Machine-learning estimates, not calculations

When Pt on C's site next to interstitial H in 4H-SiC is calculated with surrogate HSE06, the defect-pair binding energy for Pt_C(0) + H_i(+1) → Pt_C–H_i(+1) is 1.46 eV. When a nearest-neighbor pair of an O interstitial and a Sn atom occupying a Hf site in HfO2 in Pca21 is calculated with ML-estimated HSE06, the binding energy (positive if they attract) (Sn_Hf(0) + O_i(0) → Sn_Hf–O_i(0)) is 0.11 eV. When the first-neighbour pair formed by Sr at a site normally held by Al and Ca occupying one Al site in θ-Al2O3 in C2/m is calculated with ML-estimated HSE06, the binding energy evaluated at the conduction band's bottom is -0.36 eV. When a single F interstitial paired with the Sc_Ca substitutional defect at nearest-neighbour distance in fluorite CaF2 is calculated with ML-predicted HSE06, the association energy for Sc_Ca(-1) + F_i(-1) → Sc_Ca–F_i(-2) is -0.2 eV.